Approximate values from a learned model for known or invented materials (not first-principles results)

| compound | symmetry | theory | rms Fermi velocity [×10⁵ m/s] |
|---|---|---|---|
| monoclinic Ho3Cu7Si4 | C2/m | ML-r2SCAN meta-GGA | 4.69 |
| monoclinic GaNi3Cu9 | C2/m | ML-r2SCAN meta-GGA | 5.71 |
| monoclinic Sm6Sc3Fe7Ni6Ir | C2/c | ML-r2SCAN meta-GGA | 1.65 |
| tetragonal CaRh2Ga2 | P4/nmm | ML-r2SCAN meta-GGA | 5.29 |
| cubic Th6In2N | Fm-3m | ML-r2SCAN meta-GGA | 3.48 |
| cubic ScInCoRu2Rh11 | F-43m | ML-r2SCAN meta-GGA | 3.19 |
| hexagonal NdYSn | P-62m | ML-r2SCAN meta-GGA | 2.88 |
| tetragonal Ge2Pt4Al | I4/mmm | ML-r2SCAN meta-GGA | 7.79 |
| Pd6Ag2ThAs | R-3 | ML-r2SCAN meta-GGA | 4.51 |
| tetragonal Hf5Co3 | P4/mmm | ML-r2SCAN meta-GGA | 3.74 |
| trigonal YBi4Te7 | P-3m1 | ML-r2SCAN+rVV10 | 2.88 |
| Y3Mg3In10Fe3CoPd2 | P4/mmm | ML-r2SCAN meta-GGA | 3.43 |
| monoclinic Y2InZn | P21/m | ML-r2SCAN meta-GGA | 3.38 |
| orthorhombic LaRhCr2 | Cmcm | ML-r2SCAN meta-GGA | 2.86 |
| triclinic Sc2Ni3PdSi4 | P-1 | ML-r2SCAN meta-GGA | 4.93 |
| cubic YMn2TlPd4O8 | Pm-3 | ML-r2SCAN meta-GGA | 2.59 |
| P4VRu3 | Pmmm | ML-r2SCAN meta-GGA | 3.58 |
| CaMg2Pd4Ga2 | C2/m | ML-r2SCAN meta-GGA | 7.20 |
| monoclinic Ti2MnNi4Ge3 | P2/m | ML-r2SCAN meta-GGA | 1.80 |
| monoclinic Mo3CoP4 | Pm | ML-r2SCAN+rVV10 | 2.59 |
| tetragonal Mg2PtAl8 | P4/mmm | ML-r2SCAN meta-GGA | 9.2 |
| cubic WCr4Au | F-43m | ML-r2SCAN meta-GGA | 3.50 |
| monoclinic HfMn5C5 | C2/m | ML-r2SCAN meta-GGA | 2.41 |
| BaRu2Zn2In2 | R-3m | ML-r2SCAN meta-GGA | 3.90 |